Output of a DFT surrogate for possibly hypothetical materials:

We ran ML-r2SCAN and r2SCAN+rVV10 on InAsTe3 in C2/m and found that its optical dielectric constant is 15.
When Na3AcSb2Se6 in Pnn2 is calculated with ML-r2SCAN meta-GGA, the optical dielectric constant is 7.8.
We ran ML-r2SCAN meta-GGA on Ba2MgO3 in Imm2 and found that its high-frequency dielectric constant ε∞ (r2SCAN) is 3.8.
We ran ML-HSE06 hybrid DFT on Ca2NdCoO6 in C2/m and found that its optical dielectric constant is 5.9.